ML-r2SCAN meta-GGA gives the neutral Va(Tl) defect in AgLiS4Tl2 [I-4] (thallium chemical potential at its upper limit) a defect formation energy of 3.16 eV.

ML-r2SCAN meta-GGA predicts that the neutral Va(Zr) defect in O2Zr [Pbca] (zirconium chemical potential at its upper limit) has a defect formation energy of 15.72 eV.

ML-r2SCAN meta-GGA gives a neutral Fe vacancy in VFe2Si64BiPt [P-1] (Fe-rich) a defect formation energy of 2.31 eV.

ML-r2SCAN meta-GGA predicts that the neutral Va(O) defect in Al3O7P [C2] (oxygen chemical potential at its upper limit) has a defect formation energy of 4.89 eV.

ML-r2SCAN meta-GGA predicts that the neutral Va(Se) defect in SeSiTe [Pm] (selenium chemical potential at its upper limit) has a defect formation energy of 1.76 eV.

ML-r2SCAN meta-GGA gives a neutral In vacancy in Sc4In3Sn [P31m] (In-rich) a defect formation energy of 1.66 eV.

ML-r2SCAN+rVV10 predicts that the neutral Va(P) defect in ordered AlSb0.5P0.5 [P-4m2] (phosphorus chemical potential at its upper limit) has a defect formation energy of 4.15 eV.

ML-r2SCAN meta-GGA predicts that a neutral N vacancy in FeNi2AuN [P4/mmm] (N-rich) has a defect formation energy of 0.92 eV.

ML-HSE06 hybrid DFT predicts that a neutral O vacancy in Y2W2O9 [P-1] (O-rich) has a defect formation energy of 4.86 eV.

ML-r2SCAN meta-GGA predicts that a neutral Ni vacancy in Ni9ZnSb2 [P4/mmm] (Ni-rich) has a defect formation energy of 0.71 eV.

ML-r2SCAN meta-GGA gives the neutral Va(Re) defect in CoRe2W [Cmcm] (rhenium chemical potential at its upper limit) a defect formation energy of 2.80 eV.

ML-r2SCAN meta-GGA gives the neutral Va(Ge) defect in scheelite GeO4Zr (germanium chemical potential at its upper limit) a defect formation energy of 10.45 eV.

ML-r2SCAN meta-GGA gives a neutral Ag vacancy in MgAgAl2 [Cmcm] (Ag-rich) a defect formation energy of 1.20 eV.

ML-HSE06 hybrid DFT gives the neutral Va(O) defect in Al5GaO9 [Cmc2_1] (oxygen chemical potential at its upper limit) a defect formation energy of 5.43 eV.

ML-r2SCAN meta-GGA predicts that the neutral Va(O) defect in HKO5Si2 [C2/m] (oxygen chemical potential at its upper limit) has a defect formation energy of 4.58 eV.

ML-r2SCAN meta-GGA gives a neutral Te vacancy in BaZnOTe [R3m] (Te-rich) a defect formation energy of 3.62 eV.

ML-r2SCAN meta-GGA predicts that the neutral Va(Ti) defect in Cu4Ti4UZr4 [I4/mmm] (titanium chemical potential at its upper limit) has a defect formation energy of 2.08 eV.

ML-r2SCAN meta-GGA gives a neutral Fe vacancy in FeAu [P4/mmm] (Fe-rich) a defect formation energy of 0.61 eV.

ML-r2SCAN meta-GGA gives the neutral Va(Ge) defect in Ag8As5Ge3Sc10 [Amm2] (germanium chemical potential at its upper limit) a defect formation energy of 2.00 eV.

ML-r2SCAN meta-GGA predicts that the neutral Va(Se) defect in AlKSc2Se5 [I4/mcm] (selenium chemical potential at its upper limit) has a defect formation energy of 2.81 eV.

ML-r2SCAN meta-GGA predicts that the neutral Va(Fe) defect in inverse Heusler Fe2RhSi (iron chemical potential at its upper limit) has a defect formation energy of 0.26 eV.

ML-r2SCAN meta-GGA predicts that the neutral Va(Ni) defect in Al6Fe9Mg2Ni20Zn3 [P6_3/mmc] (nickel chemical potential at its upper limit) has a defect formation energy of 0.91 eV.

ML-r2SCAN meta-GGA predicts that a neutral O vacancy in Zn2GeON2 [P63mc] (O-rich) has a defect formation energy of 4.15 eV.

ML-r2SCAN meta-GGA gives the neutral Va(Ga) defect in AuGaZr [Cmcm] (gallium chemical potential at its upper limit) a defect formation energy of 1.89 eV.